Predictions of a model fitted to DFT for materials that may not exist (not calculations).

* Be3S4 [P212121], (100) surface: ML-r2SCAN+rVV10 ionization potential (IP) 6.41 eV
* amorphous Si85Zr12Co3 oxide: ML-r2SCAN with HSE06's shift (remark: a learned potential made the glass; this method failed a lab check) predicted band gap energy by the Tauc method 5.96 eV
* orthorhombic CuAl3Sb2Te2 [Pmc21]: ML-G0W0 with spin-orbit coupling predicted bandgap energy 1.63 eV
* orthorhombic CaHfS3 [Pnma], Co_Hf defect: ML-DD-RSH-CAM (remark: further charges may be stable) (0/−) defect level above the top of the valence band 0.60 eV
* Ti5Nb35Si32 [I4/m]: ML-GGA-PBEsol predicted bandgap energy 0.00 eV
* Hf2Ta2C3 [R-3m]: ML-r²SCAN ΔE_f -0.90 eV per atom
* Al0.375Ga0.625As0.875P0.125/AlGaP (Al content 50%) interface on GaP(001): ML-HSE06+SOC (remark: this method failed a lab check) hole barrier from Al0.375Ga0.625As0.875P0.125 into Al0.5Ga0.5P 0.73 eV
* Sr0.5Ca0.5SnO3/KTa0.75Nb0.25O3 on LaAl0.25Sc0.75O3(001): an ML model of a dielectric-dependent hybrid+SOC (remark: this method failed a lab check) hole barrier from Sr0.5Ca0.5SnO3 into KTa0.75Nb0.25O3 -0.57 eV